Surrogate-model predictions

Compound; Theory; Remark; Work of separation [J/m²]
Y (0001) on a VB (111) (CrB type) substrate; ML-predicted r2SCAN+rVV10; this method has passed no lab check, and failed one on pairs that react; 3.52
VTc (111)/Si (110) stack; ML-predicted r2SCAN+rVV10; this method failed a lab check: work of separation; 4.66
P42/nmc ZrO2(001) on Pbam Bi2Al4O9(001); ML-predicted r2SCAN+rVV10; -; 0.58
ZrRu (100)/TiCoSb (110) stack; ML-predicted r2SCAN+rVV10; this method failed a lab check: work of separation; 3.58
Pm-3m LuPd(100) on Pm-3m NiAl(110); ML-predicted r2SCAN+rVV10; -; 3.06
Al (111)/Ni₃Si (111) stack; ML-predicted r2SCAN+rVV10; -; 3.46
Pd₃S (001)/Sn (110) stack; ML-predicted r2SCAN+rVV10; -; 2.64
TiSi₂ (001) (Cmcm)/Nd₂O₃ (0001) stack; ML-predicted r2SCAN+rVV10; this method failed a lab check: work of separation; 1.26
Pm-3m LaZn(100) on Fd-3m Bi2Ru2O7(111); ML-predicted r2SCAN+rVV10; -; 4.86
DyH₂ (111)/Mo₂GaC (0001) stack; ML-predicted r2SCAN+rVV10; -; 2.95
Fe (110) on a WSi-ended W₅Si₃ (110) (W5Si3 type) substrate; ML-predicted r2SCAN+rVV10; this method has passed no lab check, and failed one on pairs that react; 4.91
Pd(111) on SiO2(001) (α-cristobalite structure); ML-predicted r2SCAN+rVV10; this method failed a lab check: a work of adhesion's change between two substrates; 1.7
Ti₅Si₄ (100)/BiPO₄ (0001) stack; ML-predicted r2SCAN+rVV10; this method failed a lab check: work of separation; 2.49
CuInSe₂ (110)/CaCrO₄ (101) stack; ML-predicted r2SCAN+rVV10; -; 0.54
P-62m TaN(10-11) on Fd-3m LaRu2(100); ML-predicted r2SCAN+rVV10; -; 3.4